Learned estimates of DFT results for materials that may not exist (not simulated directly).

When Ir₂Ni₃ [#12] is calculated with ML-r²SCAN, the plasma frequency is 4.56 eV.
We ran ML-r²SCAN on Ag₃SeS [#186] and found that its plasma frequency is 2.65 eV.
When Ba2Si3 [Cmcm] is calculated with ML-r2SCAN, from the Fermi surface, the mean plasma frequency is 3.00 eV.
When Y₃Fe₂Te₂Ir₂Pd₂ [#10] is calculated with ML-r²SCAN, the plasma frequency is 2.19 eV.
When SnAu₃Ca₂ [#194] is calculated with ML-r²SCAN, the plasma frequency is 3.77 eV.
We ran ML-r²SCAN on CoFeB [#62] and found that its plasma frequency is 4.08 eV.
When Sn₂Ni₃Zr₄Mg₃ [#194] is calculated with ML-r²SCAN, the plasma frequency is 1.99 eV.
We ran ML-r²SCAN on Mg₃Cr₃Cu₄Si₆Pt₁₈ [#38] and found that its plasma frequency is 2.50 eV.